Q: What does ML-r2SCAN give for CdMg2V2O8 [I41/acd, #142] (T/K = 300)?
A: The lattice part of the thermal conductivity along c is 2.78 W/mK.

Q: What does ML-r2SCAN and r2SCAN+rVV10 give for C7H5ClO3 [P21/c, #14]?
A: The reflectivity below the band gap is 0.080.